Au(001) on CaCO3(10−14) (calcite structure) | ML-r2SCAN+rVV10 with HSE06 band edges | electron barrier: 4.36 eV
6H-SiC(0001) covered by Ti3Cu4 | ML-r2SCAN with HSE06 band edges (remark: this method failed a lab check) | electron barrier: 0.94 eV
triclinic Sr24AlIr7O48 (P1, #1) | ML-GGA-PBEsol | shear modulus: 41.4 GPa
hexagonal TcMoB8 (P-6m2, #187) | ML-r²SCAN | bulk modulus: 294 GPa